Estimates for ideal, clean interfaces

CrO2 (100) deposited on Nb3Pt (110)
functional: ML-estimated r²SCAN+rVV10
work of separation: 4.44 J/m²

MgGeP2 (001) deposited on CaSe (100)
functional: ML-estimated r²SCAN+rVV10
work of separation: 0.61 J/m²

Pm-3m ErMg(100) on I41/amd Sn(100)
functional: ML-estimated r²SCAN+rVV10
work of separation: 2.43 J/m²

Cr3Si (100) deposited on hexagonal BN (0001)
functional: ML-estimated r²SCAN+rVV10
remark: this method failed a lab check: work of separation
work of separation: 0.6 J/m²